Neither calculated nor measured, every value below is a machine-learned model's estimate of what the named method would find. Some random noise has been added.

With exchange and correlation described by ML-HSE06 hybrid DFT, the binding energy (positive if they attract) (between neutral defects) for the (Al_Ge–Re_Si) defect complex in zinc blende Si0.5Ge0.5 (F-43m, alloy in an ordered configuration) is 0.4 eV.
The ML-HSE06 hybrid DFT prediction for the complex binding energy (neutral defects, positive = bound) of Y on Ge's site next to interstitial Zr in zinc-blende SiGe (F-43m, an ordered alloy) is about 2.5 eV.
ML-r2SCAN+rVV10 | the Mo(110)/NbB(010) (CrB structure) stack with 12.0 O atoms per square nanometre between the layers (remark: this method has passed no lab check, and failed one on pairs that react) | interfacial work of separation | 3.8 J/m²
At the ML-r2SCAN meta-GGA level, the relaxed separation work (lower of the values for leaving the impurity on the film or on the substrate) for a film of W(110) on TaN-terminated Ta2N(10-11) (ε-Fe2N structure) with 4.2 atoms of Zr per square nanometre at the interface (remark: not checked against measurements) is 3.2 J/m².
With exchange and correlation described by ML-r2SCAN meta-GGA, the segregation energy (best interface site versus semiconductor bulk, negative values favour pile-up) for the RhGe/Si(001) heterointerface hosting interstitial F (remark: an idealized interface) is -2.2 eV.
Based on ML-HSE06 hybrid DFT, the binding energy Eb (neutral defects, energy released on pairing) for H on Ge's site next to Li on Ge's site in diamond-cubic Ge (Fd-3m) is estimated at 1.4 eV.
Method: ML-r2SCAN meta-GGA; property: work of separation; structure: Na(110) on TaB(111) (CrB structure) with a sheet density of 4.9e14 Ti atoms per cm² trapped beneath the film (remark: not checked against measurements); value: 1.1 J/m².
The pairing energy (neutral defects, positive means attraction) obtained with ML-HSE06 hybrid DFT for the Sb_O-Cr_Sn associate in α-SnO (P4/nmm) is 0.9 eV.
In the case of the complex formed by substitutional rhenium on the gallium site and the tungsten interstitial (Re_{Ga}–Wᵢ) in GaSb, the pair binding energy (energy released on pairing) for neutral defects from ML-HSE06 hybrid DFT is about 2.01 eV.
In this work, the segregation energy for an interface between a-Ga2O3 and Ge(001) containing a single Cu interstitial (remark: an idealized interface; a learned potential made the glass) at the ML-r2SCAN meta-GGA level is -1.7 eV.
Entry for interstitial sodium next to interstitial nickel in Ge (germanium): ML-HSE06 hybrid DFT complex binding energy (neutral pair from neutral constituents, isolated defects minus complex) = about 1.05 eV.
The interfacial segregation energy (energy at the preferred interface site, taking the semiconductor interior as zero) that ML-r2SCAN meta-GGA assigns to one Ta atom in an interstitial position located at the Ge(001)/Lu3Si5 boundary (remark: an idealized interface) is -3.75 eV.
ML-r2SCAN+rVV10 predicts the work of adhesion (energy per area to part the interface into relaxed surfaces, leaving the impurity where the energy is lower) for the Co(0001)/Pt-terminated PtCoO2(0001) (delafossite structure) boundary decorated with C at 6.3 atoms per nm² (remark: this method has passed no lab check, and failed one on pairs that react) to be 5.23 J/m².
Next is palladium in an interstitial position complexed with ruthenium incorporated on the silicon sublattice in zinc-blende Si₀.₅Ge₀.₅ (F4̄3m, an ordered alloy), where ML-HSE06 hybrid DFT puts the pairing energy (neutral pair from neutral constituents, isolated defects minus complex) at about 1.1 eV.
Here the binding energy E_b (neutral defects, positive means attraction) for the complex formed by an interstitial Cr atom and an interstitial Li atom in cubic zinc(II) sulfide is given by ML-HSE06 hybrid DFT as 0.52 eV.
At the ML-r2SCAN meta-GGA level, the relaxed work of separation (cost per unit area of detaching the film, with the impurity on the more favourable face) for Ru(0001) on BiOCl(001) (matlockite structure) with 7.9e14 Mg atoms per square centimetre between them (remark: not checked against measurements) is about 0.5 J/m².
